These calculated values have been blurred a little, so none is exact

Compound, Symmetry, System, Method, (+1/-1) defect level below the bottom of the conduction band [eV]
zinc-blende ZnSe, #216, lithium–vacancy defect pair (Li_Zn–V_Se), approximate HSE06, 0.69